ML-r2SCAN+rVV10 gives BaCdAgBr5 (R-3m, #166) an energy separation to the next conduction band of 1.1 eV.